# Machine-learning estimates for known or invented materials

Formula  System  Functional  Migration barrier [eV]
tetragonal β-Bi2O3  vacancy-mediated oxygen self-diffusion, ion charge: -2, path: the easiest  ML-HSE06 on a learned potential's paths  0.6